a (10-10)-oriented Ti2GaN surface (P63/mmc) was studied in ML-DFT (r2SCAN), where its surface energy σ equals 1.76 J/m². TiCdAu2 (P4/mmm) was studied in ML-DFT (r2SCAN), where its bulk elastic modulus equals 125 GPa. Li substituting for Mg in Mg3ZnS4 (P-43m) was studied in ML-r2SCAN with HSE06 band edges (remark: further charges may be stable), where its ε(-/0) − E_v equals 1.19 eV. The manganese–zirconium anti-site defect pair in Zr14Sc3Mn7Ge7C9 (P-62m) (charge: 0) was studied in ML-DFT (r2SCAN), where its E_f (close antisite pair) equals 1.74 eV. the a-SiO2/a-HfO2 interface with Be–Y oxide interlayer (cation ratio 50:50) was studied in ML-DFT (r2SCAN) (remark: a learned potential made the glass; this method failed a lab check; the HfO2 is largely crystalline), where its threshold-voltage change (ΔV_TH) equals -0.192 V. Within ML-r2SCAN+rVV10 with HSE06 band edges, an InN (10-10)/BaS3 (100) heterostructure, lattice match 2 is found to have a valence band discontinuity ΔE_v (positive if higher in InN) of -0.11 eV. Within ML-r2SCAN+rVV10, Al-Hf-Y-O-N glass (cation ratio Al:Hf:Y = 55:30:15, N/(N+O) = 0.42) (remark: a learned potential made the glass) is found to have a gravimetric density of 5.83 g cm⁻³. Within ML-r2SCAN+rVV10 with HSE06 band edges, the NiSi2 (110)/1L-BiOI junction (remark: this method failed a lab check) is found to have an n-type SBH of -0.22 eV.